Properties predicted by machine learning for possibly hypothetical materials (not calculations)

Sr₃Cd/a-SiO₂ interface; ML-r2SCAN meta-GGA (remark: a learned potential made the glass); unrelaxed Wad: 2.84 J/m2
Si15RuSe24 [P1]; ML-r2SCAN+rVV10; bulk elastic modulus: 18.2 GPa
As1 La4 Se1 Te2 [P2/m]; ML-HSE06+D3; estimated electronic band gap: 0.00 eV
Lu on top of GaN (0001̄); ML-r2SCAN meta-GGA; interfacial energy per unit area (γ_int): -3.98 J/m2